Machine-learning estimates for possibly hypothetical materials.

Crystal & Symmetry & Case & Method & Remark & Result \\
\hline
ZrAlGeTe5 & P-3m1, no. 164 & - & ML-r2SCAN & - & ε″ (interband, 2 eV) 8 \\
ZnCr2(SeO3)4 & Pc & - & ML-r2SCAN+U shifted to the HSE06 gap & - & direct-transition absorption onset at α = 1 × 10⁴ cm⁻¹ 4.4 eV \\
Mg2Zn4In5SnAu14 & P2/m, no. 10 & - & ML-r2SCAN & - & imaginary permittivity ε″ at 633 nm 16 \\
BiOCl & P4/nmm, no. 129 & - & ML-r2SCAN shifted to the HSE06 gap with spin–orbit coupling & - & index of refraction at 589 nm for light polarized perpendicular to the c-axis 2.6 \\
LiTmSiO4 & Pnma, no. 62 & - & ML-r2SCAN & - & highest long-wavelength LO phonon frequency ωLO 1076 cm⁻¹ \\
actinium bismuth sulfide Ac3BiS3 & Cc, no. 9 & - & ML-r2SCAN with spin–orbit coupling & - & valence-band spin splitting 7.8 meV \\
C10H8O6Co & C2/c & - & ML-r2SCAN+rVV10 & - & C12 19 GPa \\
strontium gallium oxide Sr5Ga6O14 & P21/c, no. 14 & Ga-on-Sr antisite (GaSr) & ML-HSE06 & further charges may be stable & trap depth Ec − Et (−1/0) 1.5 eV \\
NaTiSeS & P63mc, no. 186 & - & ML-r2SCAN shifted to the HSE06 gap & - & index of refraction at 589 nm for light polarized perpendicular to the c-axis 2.9 \\
intermetallic Au3Al7 & P-1, no. 2 & - & ML-r2SCAN & - & ε″ (interband, 1 eV) 46 \\
Zr6CrAg14Bi9B14 & P4/mbm & - & ML-r2SCAN & - & minimum Drude plasma frequency over polarization directions 1.4 eV \\
rubidium zinc palladium fluoride Rb3Zn2PdF9 & P-3m1, no. 164 & - & ML-r2SCAN shifted to the HSE06 gap & - & optical birefringence at 589 nm 0.005 \\